Predictions of a model fitted to DFT for real and hypothetical materials (not first-principles results)

Zn0.375Cd0.625S0.0625Se0.9375/In0.4375Ga0.5625As0.5Sb0.5 heterojunction, strained to InP (110) by ML-HSE06 with spin–orbit coupling (remark: this method failed a lab check) → conduction band offset ΔE_c (positive if lower in Zn0.375Cd0.625S0.0625Se0.9375) 0.22 eV
La15Pt7Ge9 (space group P21/m) by ML-r²SCAN → estimated band gap 0.00 eV
ZrTiRu (space group Imma, no. 74) by ML-r²SCAN → G-modulus 58 GPa
non-crystalline Ge28Sb24Se23Te25 by ML-r2SCAN+rVV10 (remark: a learned potential made the glass) → E-modulus 25.7 GPa